{"compound": "La2Y4Se9O36", "space_group": "P2/m", "method": "ML-r2SCAN", "remark": "without LO-TO splitting", "maximum zone-center phonon frequency (no LO-TO splitting) [cm⁻¹]": 991}
{"compound": "LaY4Mn2Al3Cu4", "space_group": "P1, triclinic", "method": "ML-r2SCAN", "remark": "without LO-TO splitting", "maximum zone-center phonon frequency (no LO-TO splitting) [cm⁻¹]": 282}
{"compound": "PNTe", "space_group": "Pca21", "method": "ML-r2SCAN", "remark": "without LO-TO splitting", "maximum zone-center phonon frequency (no LO-TO splitting) [cm⁻¹]": 1169}
{"compound": "Ca6Al4InO11", "space_group": "Fm-3m, cubic", "method": "ML-r2SCAN", "remark": "without LO-TO splitting", "maximum zone-center phonon frequency (no LO-TO splitting) [cm⁻¹]": 812}
{"compound": "MgNiP2O7", "space_group": "C2", "method": "ML-PBEsol+U", "remark": "without LO-TO splitting", "maximum zone-center phonon frequency (no LO-TO splitting) [cm⁻¹]": 1140}
{"compound": "Li3Y3W2O12", "space_group": "Ia-3d, cubic", "method": "ML-r²SCANh", "remark": "without LO-TO splitting", "maximum zone-center phonon frequency (no LO-TO splitting) [cm⁻¹]": 862}
{"compound": "Ba3Ga2PO4F7", "space_group": "P3", "method": "ML-r2SCAN", "remark": "without LO-TO splitting", "maximum zone-center phonon frequency (no LO-TO splitting) [cm⁻¹]": 1041}
{"compound": "BaBeZnS3", "space_group": "Pmn2_1, orthorhombic", "method": "ML-r2SCAN", "remark": "without LO-TO splitting", "maximum zone-center phonon frequency (no LO-TO splitting) [cm⁻¹]": 574}
{"compound": "Sr3Pd3Se2SO18", "space_group": "P2_1, monoclinic", "method": "ML-r2SCAN", "remark": "without LO-TO splitting", "maximum zone-center phonon frequency (no LO-TO splitting) [cm⁻¹]": 1029}
{"compound": "BaYCoAcO5", "space_group": "Cm", "method": "ML-r²SCAN+U", "remark": "without LO-TO splitting", "maximum zone-center phonon frequency (no LO-TO splitting) [cm⁻¹]": 642}
{"compound": "Ba6MnRu2O12", "space_group": "C2, monoclinic", "method": "ML-r2SCAN", "remark": "without LO-TO splitting", "maximum zone-center phonon frequency (no LO-TO splitting) [cm⁻¹]": 675}
{"compound": "ScZrAl", "space_group": "P4/nmm, tetragonal", "method": "ML-r2SCAN", "remark": "without LO-TO splitting", "maximum zone-center phonon frequency (no LO-TO splitting) [cm⁻¹]": 294}